Source of all values: a machine-learned model estimating the named method's output, not calculations or measurements. Some random noise has been added.

For reference, the ML-estimated HSE06 binding energy (positive if they attract) (between neutral defects) for the P-As pair (P_{O}–As_{Ce}) in ceria (ceric oxide) (Fm3̄m) is about 6.1 eV.
The ML-estimated HSE06 number for the complex binding energy (positive means attraction) for neutral defects of Y replacing Sc next to Si replacing O (Y_Sc–Si_O) in C-type Sc₂O₃ is about -0.3 eV.
The table lists the ML-estimated HSE06 binding energy (neutral pair relative to its separate neutral parts, positive if bound) for the nearest-neighbour configuration of one Au atom in place of a host W atom and an added Cl atom on top of the layer in 1L WS2 as 1.7 eV.
Here the binding energy (positive if they attract) (between neutral defects) for Bi on Mg's site next to interstitial Fe in MgO (Fm-3m) is given by ML-estimated HSE06 as 2.82 eV.
Question: For the P vacancy paired with an interstitial Cu atom in GaP, what is the pair binding energy for neutral pair from neutral constituents (energy released on pairing) in ML-estimated HSE06? Answer: about 2.2 eV.
